Estimated by a model fitted to DFT

{"compound": "monoclinic HfO₂", "system": "Ba substituting for Hf complexed with Li substituting for Hf", "method": "ML-predicted DFT-HSE06", "complex binding energy for Ba_Hf²⁻ + Li_Hf⁻ → (Ba_Hf–Li_Hf)³⁻ (> 0 is attractive) [eV]": 1.66}